InZr₂SiN₅ (space group Cm, monoclinic)
functional: ML-r2SCAN meta-GGA
static ε_r: 26.1

AgAlSe₂ (silver aluminium diselenide) (space group I4̄2d, tetragonal), Cr-for-Al substitution (Cr_Al), at the chemical potential limit most favorable to the defect
functional: ML-r²SCAN with HSE06 band edges
remark: further charges may be stable
E_form (E_F at midgap): 1.11 eV

ZnₓCd₁₋ₓSe (x = 0.6875)/Zn₀.₅₆₂₅Cd₀.₄₃₇₅Se₀.₇₅Te₀.₂₅ heterojunction on a (001) Zn₀.₈₇₅Cd₀.₁₂₅Se substrate
functional: ML-HSE06 with spin–orbit coupling
remark: this method failed a lab check
valence band offset of the first layer with respect to the second layer: -0.48 eV

a-Si₀.₅₉B₀.₂₂Li₀.₁₉O₁.₆
functional: ML-r²SCAN with HSE06's shift
remark: a learned potential made the glass; this method failed a lab check
estimated Tauc band gap: 7.42 eV

Ge/Si₀.₆₈₇₅Ge₀.₁₈₇₅Sn₀.₁₂₅ heterojunction on a (001) GaAs substrate
functional: ML-HSE06 with spin–orbit coupling
remark: this method failed a lab check
valence band offset of the first layer with respect to the second layer: 0.36 eV

Sr₃Zr₂MnO₇ (space group P31m, trigonal)
functional: ML-r²SCAN+U
remark: without LO-TO splitting
highest phonon wavenumber at q = 0 (without LO–TO splitting): 678 1/cm

Li₃GdNb₂₀O₃₂ (space group P1, triclinic), (010) surface plane
functional: ML-r2SCAN meta-GGA
surface energy σ: 1.01 J/m2

PbCo2(HCrO3)3 (space group Cm)
functional: ML-r²SCAN+U
estimated E_gap: 2.13 eV

amorphous silicon aluminum oxynitride (Si₀.₈Al₀.₂O₀.₉₅N₀.₆₃₃)
functional: ML-r2SCAN meta-GGA
remark: a learned potential made the glass
form. energy: -2.11 eV atom⁻¹

amorphous Si58Ga23Hf19 oxide
functional: ML-r2SCAN meta-GGA
remark: a learned potential made the glass
static dielectric constant: 6.76

a-Ge₀.₃₈Te₀.₂₄Se₀.₂₁Si₀.₁₇
functional: ML-HSE06 hybrid DFT
remark: a learned potential made the glass
estimated band gap excluding tail states: 1.57 eV

La(HCO2)3 (space group R3m)
functional: ML-r²SCAN+U
m_e*: 2.48 mₑ

monolayer GeS supported on V(110)
functional: ML-r²SCAN+rVV10 with HSE06 band edges
remark: this method failed a lab check
n-type Schottky barrier height: 1.19 eV

Cd₂Ga₁₅Cu₈P₇S₁₈ (space group P1̄, triclinic), (021) surface plane
functional: ML-r2SCAN meta-GGA
E_vac − E_VBM: 5.24 eV

BaIn₂GeN₄ (space group C222₁, orthorhombic), (010) surface plane
functional: ML-r²SCAN+rVV10
E_vac − E_VBM: 3.66 eV

Sc5Ta3Nb6Sn4C8 (space group I-4m2)
functional: ML-r2SCAN meta-GGA
heat of formation: -0.68 eV atom⁻¹

Rh(111)–BaWO₄(001) interface
functional: ML-r²SCAN+rVV10 with HSE06 band edges
n-type Schottky barrier height: 2.36 eV

amorphous Si64Ni36 oxynitride with 16% N
functional: ML-r2SCAN meta-GGA
remark: a learned potential made the glass
static dielectric constant: 6.47

Y₂Au₅F₂₁ (space group P2/c, monoclinic)
functional: ML-r2SCAN meta-GGA
static ε_r: 5.16

YLuO₃/SrTiO₃ heterojunction on a (001) LaAlO₃ substrate
functional: an ML model of a dielectric-dependent hybrid with spin–orbit coupling
remark: this method failed a lab check
conduction band offset of the second layer with respect to the first layer: -3.12 eV

C6H6AgN3O4 (space group Cm)
functional: ML-r2SCAN meta-GGA
static ε_r: 5.30

β-Al0.5In0.5GaO3/β-Al1.25In0.5Ga0.25O3 on β-In0.25Ga1.75O3(−201)
functional: an ML model of a dielectric-dependent hybrid with spin–orbit coupling
remark: this method failed a lab check
conduction band offset of the second layer with respect to the first layer: 0.51 eV

Mn2SiRu (space group P4/mmm)
functional: ML-r2SCAN meta-GGA
ω_p: 3.49 eV

GaVO₃ (space group R3̄, rhombohedral), neutral O vacancy (Vac_O), oxygen chemical potential at its upper limit
functional: ML-r²SCAN+U
defect formation enthalpy ΔH_f: 5.41 eV